# Machine-learning estimates for materials that may not exist (not calculations)

Crystal & Symmetry & Functional & Remark & Result \\
\hline
amorphous SiO2/HfO2 with an oxide layer of 75% Te and 25% Ti & - & ML-r2SCAN & a learned potential made the glass; this method failed a lab check; the HfO2 is largely crystalline & threshold voltage shift -0.784 V \\
InY₃O₆(010) surface & Pc & ML-r2SCAN & - & ionisation energy 5.89 eV \\
Sc₂TiIn(010) surface & Cmcm & an ML model of the study of adsorption in HSE06+D4 (starting from r2SCAN+rVV10's structures) & - & HSE06-D4 Ead of H -0.87 eV \\
AcGaGe & I4₁md & ML-r2SCAN & - & G 44.2 GPa \\
MgMoO₄·H₂O & P1̄ & ML-HSE06 & - & predicted bandgap 5.82 eV \\
KC₂N₇O₆ & C2/c & ML-r2SCAN & without LO-TO splitting & highest optical phonon frequency at Γ 1792 cm⁻¹ \\
Ir5Si3 & Pbam & ML-r2SCAN, quasi-harmonic to first order & - & r2SCAN-calculated average linear thermal expansivity at T = 300 K 7.1 ppm/°C \\
MgYZnRuO₆(010) surface & Pc & ML-r2SCAN & - & ionisation energy 5.78 eV \\
RbInUCl6 & P-1 & ML-HSE06 & - & predicted bandgap 2.78 eV \\
amorphous Fe80B11Ni9 & - & ML-r2SCAN & a learned potential made the glass & formation energy 0.07 eV/atom \\
Ga2Se5 & I4/m & ML-HSE06, on the structure from r2SCANh & - & optical dielectric constant ε∞ calculated with HSE06 9.4 \\
rhombohedral Ge₄As₂Te₇(0001)/cubic Ge(110) interface & - & ML-r2SCAN+rVV10 & this method failed a lab check & separation work 0.66 J/m2 \\